A fitted model's guesses for materials that may not exist.

Calculations on a film of crystalline Y on a-Al2O3, with 7 O/nm² at the interface with ML-r²SCAN (remark: a learned potential made the glass; this method failed a lab check) yield an effective metal work function of 3.11 eV.
With ML-r²SCAN, we obtain for a film of crystalline ReZr on a-HfO2, with 2 O/nm² at the interface (remark: a learned potential made the glass; this method failed a lab check) an effective metal work function of 3.63 eV.
Calculations on a film of Bi3Zr on a-HfO2 with ML-r²SCAN (remark: a learned potential made the glass; this method failed a lab check) yield an effective metal work function of 3.92 eV.
With ML-r²SCAN, we obtain for a film of crystalline Y on a-Al2O3, with 4.5 O/nm² at the interface (remark: a learned potential made the glass; this method failed a lab check) an effective metal work function of 3.21 eV.
With ML-r²SCAN, we obtain for a film of Ta3Sb on a-Al2O3 (remark: a learned potential made the glass; this method failed a lab check) an effective metal work function of 4.30 eV.
With ML-r²SCAN, we obtain for a film of crystalline OsNi on a-Al2O3 (remark: a learned potential made the glass; this method failed a lab check) an effective metal work function of 4.93 eV.
Calculations on a film of largely disordered ReBi on a-ZrO2, with 2 O/nm² at the interface with ML-r²SCAN (remark: a learned potential made the glass; this method failed a lab check) yield an effective metal work function of 4.38 eV.
Calculations on a film of crystalline HfGa on a-HfO2, with 4.5 O/nm² at the interface with ML-r²SCAN (remark: a learned potential made the glass; this method failed a lab check) yield an effective metal work function of 3.78 eV.
With ML-r²SCAN, we obtain for crystalline Cr on amorphous HfSiO4 (remark: a learned potential made the glass; this method failed a lab check) an effective metal work function of 4.26 eV.
With ML-r²SCAN, we obtain for a film of crystalline Ta3YN4 on a-HfO2 (remark: a learned potential made the glass; this method failed a lab check) an effective metal work function of 3.72 eV.
With ML-r²SCAN, we obtain for a film of AlSr on a-Al2O3, with 7 O/nm² at the interface (remark: a learned potential made the glass; this method failed a lab check) an effective metal work function of 3.23 eV.
Calculations on Rh3Mg on amorphous HfO2 with ML-r²SCAN (remark: a learned potential made the glass; this method failed a lab check) yield an effective metal work function of 4.09 eV.
Calculations on a film of largely disordered LaW on a-HfSiO4 with ML-r²SCAN (remark: a learned potential made the glass; this method failed a lab check) yield an effective metal work function of 3.61 eV.
Calculations on a film of CuNi on a-ZrO2, with 2 O/nm² at the interface with ML-r²SCAN (remark: a learned potential made the glass; this method failed a lab check) yield an effective metal work function of 4.62 eV.
Calculations on a film of crystalline TaPdC2 on a-Al2O3, with 4.5 O/nm² at the interface with ML-r²SCAN (remark: a learned potential made the glass; this method failed a lab check) yield an effective metal work function of 4.37 eV.
With ML-r²SCAN, we obtain for a film of NiRe on a-Al2O3, with 2 O/nm² at the interface (remark: a learned potential made the glass; this method failed a lab check) an effective metal work function of 4.64 eV.